Machine-learning estimates, not calculations

ML-estimated r2SCAN+rVV10 run on Cmcm tantalum monoboride (010) covered by Fm3̄m copper (110) finished: W_sep = 4.25 J m⁻²
ML-estimated r2SCAN+rVV10 run on Pm3̄m YbIn (111) covered by Fm3̄m tantalum carbide (100) finished: W_sep = 1.81 J m⁻²
ML-estimated r2SCAN+rVV10 run on P4/nmm lanthanum copper oxyselenide (100) covered by P6₃/mmc rhodium monotelluride (101̄0) (remark: this method failed a lab check: work of separation) finished: W_sep = 0.6 J m⁻²
ML-estimated r2SCAN+rVV10 run on P63/mmc PtSn(10-11) on Pm-3m ThTe(110) finished: W_sep = 2.58 J m⁻²
ML-estimated r2SCAN+rVV10 run on Fm-3m Au(111) on P3121 IrGe4(0001) finished: W_sep = 2.19 J m⁻²
ML-estimated r2SCAN+rVV10 run on P6₃/mmc molybdenum diselenide (0001) covered by P3̄c1 Mg₄Ta₂O₉ (0001) finished: W_sep = 0.47 J m⁻²
ML-estimated r2SCAN+rVV10 run on Cmcm AgCuS(110) on Fd-3m C(100) finished: W_sep = 1.33 J m⁻²
ML-estimated r2SCAN+rVV10 run on Fm-3m Ni(100) on Cmcm FeAl6(111) finished: W_sep = 4.44 J m⁻²
ML-estimated r2SCAN+rVV10 run on R3̄m KNdTe₂ (0001) covered by F4̄3m cadmium telluride (111)B finished: W_sep = 0.51 J m⁻²
ML-estimated r2SCAN+rVV10 run on P63/mmc Nb2AlC(0001) on P63/mmc Os(0001) finished: W_sep = 6 J m⁻²
ML-estimated r2SCAN+rVV10 run on P6₃/mcm Nb₅N₆ (0001) covered by I4/mcm pentavanadium trisilicide (101) finished: W_sep = 3.22 J m⁻²
ML-estimated r2SCAN+rVV10 run on P4/nmm PaAs₂ (001) covered by Fm3̄m thorium (100) finished: W_sep = 2.05 J m⁻²
ML-estimated r2SCAN+rVV10 run on P6₃/mmc tungsten diselenide (0001) covered by P4/mmm platinum manganese (001) (remark: this method failed a lab check: work of separation) finished: W_sep = 1.06 J m⁻²
ML-estimated r2SCAN+rVV10 run on lanthanum oxyorthosilicate (1̄01)/palladium (001) interface (remark: this method failed a lab check: a work of adhesion's change between two substrates) finished: W_sep = 1.17 J m⁻²
ML-estimated r2SCAN+rVV10 run on F4̄3m silicon carbide (110) covered by Pm3̄n Nb₃Pt (100) (remark: this method failed a lab check: work of separation) finished: W_sep = 3.98 J m⁻²
ML-estimated r2SCAN+rVV10 run on Pnma palladium monosilicide (101) covered by Fm3̄m copper (111) finished: W_sep = 2.81 J m⁻²
ML-estimated r2SCAN+rVV10 run on R3̄m LiRhO₂ (0001) covered by Pm3̄m TmMg (110) (remark: this method failed a lab check: work of separation) finished: W_sep = 2.46 J m⁻²
ML-estimated r2SCAN+rVV10 run on P63/mcm Nb5N6(10-10) on I4/mmm TiGa3(112) finished: W_sep = 3.13 J m⁻²
ML-estimated r2SCAN+rVV10 run on Pm3̄m Ca₃PN (110) covered by P6₃/mmc vanadium phosphide (101̄0) (remark: this method failed a lab check: work of separation) finished: W_sep = 0.93 J m⁻²
ML-estimated r2SCAN+rVV10 run on Fm-3m SnF3(110) on I4/mmm La2O2Te(103) finished: W_sep = 0.67 J m⁻²
ML-estimated r2SCAN+rVV10 run on F4̄3m TaRuSb (110) covered by I4₁/amd zirconium silicate (100) finished: W_sep = 1.86 J m⁻²
ML-estimated r2SCAN+rVV10 run on C2/m bismuth diselenide (100) covered by P2₁3 cobalt monosilicide (110) (remark: this method failed a lab check: work of separation) finished: W_sep = 1.3 J m⁻²
ML-estimated r2SCAN+rVV10 run on R3̄m sodium yttrium sulfide (0001) covered by P6₃/mmc ruthenium (0001) (remark: this method failed a lab check: work of separation) finished: W_sep = 0.54 J m⁻²
ML-estimated r2SCAN+rVV10 run on I4̄2d silver indium selenide (110) covered by I4/mcm ditungsten boride (101) (remark: this method failed a lab check: work of separation) finished: W_sep = 2.39 J m⁻²